Machine-learning estimates for materials that may not exist (not calculations)

Formula	Theory	Remark	CBO (La₀.₈Nb₀.₂O₁.₇ relative to SiGe) [eV]
a-La₀.₈Nb₀.₂O₁.₇/SiGe stack	ML-r²SCAN with hybrid band edges	a learned potential made the glass; this method failed a lab check	2.04